Output of a DFT surrogate (not simulated directly).

ML-r2SCAN+rVV10 gives the hexagonal Dy(101̄1)/tetragonal ZnSnAs₂(100) interface (remark: this method failed a lab check) a work of separation of 2.77 J/m². ML-DFT-r2SCAN gives PdSn₄/Si(111), with S segregated at the interface an interface energy of 0.34 J/m².